Estimates for ideal, clean interfaces

the cubic TiC(100)/hexagonal Ti$_{2}$GaN(0001) interface was studied in ML-estimated r²SCAN+rVV10, where its work of interfacial separation equals 4.35 J/m².

Ge(111) on a K2PtCl6(100) substrate was studied in ML-estimated r²SCAN+rVV10, where its work of interfacial separation equals 0.35 J/m².

the cubic ZnTe(110)/cubic TiPtSn(110) interface was studied in ML-estimated r²SCAN+rVV10, where its work of interfacial separation equals 1.8 J/m².

the rhombohedral Ni$_{3}$S$_{2}$(10$\bar{1}$1)/hexagonal Hf$_{5}$Ge$_{3}$(10$\bar{1}$0) interface was studied in ML-estimated r²SCAN+rVV10, where its work of interfacial separation equals 3.34 J/m².

Within ML-estimated r²SCAN+rVV10, the cubic CdSe(110)/tetragonal Cu$_{2}$CdGeTe$_{4}$(110) interface is found to have a work of interfacial separation of 0.65 J/m².

Within ML-estimated r²SCAN+rVV10, the orthorhombic WTe$_{2}$(001)/cubic TaN(100) interface is found to have a work of interfacial separation of 1.1 J/m².

the tetragonal KAgO(101)/cubic Ba$_{2}$MgWO$_{6}$(111) interface was studied in ML-estimated r²SCAN+rVV10, where its work of interfacial separation equals 0.91 J/m².

Within ML-estimated r²SCAN+rVV10, the hexagonal Cd(0001)/orthorhombic YSi(010) interface is found to have a work of interfacial separation of 1.54 J/m².

Within ML-estimated r²SCAN+rVV10, the hexagonal Ti$_{2}$GaC(0001)/tetragonal YB$_{4}$(100) interface is found to have a work of interfacial separation of 3.14 J/m².

Within ML-estimated r²SCAN+rVV10, the cubic Pd(110)/tetragonal CoPt(101) interface is found to have a work of interfacial separation of 3.2 J/m².

Pm-3m MgPd(100) on P4/nmm BiOF(001) was studied in ML-estimated r²SCAN+rVV10 (remark: this method failed a lab check: work of separation), where its work of interfacial separation equals 0.99 J/m².

Within ML-estimated r²SCAN+rVV10, a film of Ag(001) on TiO2-terminated BaTiO$_{3}$(001) (remark: this method failed a lab check: a work of adhesion's change between two substrates) is found to have a work of separation (WoS) of 1 J/m².